Formula & Method & Remark & Result \\
\hline
amorphous Al₀.₅₁B₀.₂₉Si₀.₂OxNy (N/(N+O) = 0.41) & ML-r²SCAN+rVV10 & a learned potential made the glass & modulus of elasticity 150 GPa \\
amorphous Si₀.₆₂La₀.₃₃Ti₀.₀₅OxNy (N/(N+O) = 0.35) & an ML model of a learned potential & - & mass density 4.19 g/cm^3 \\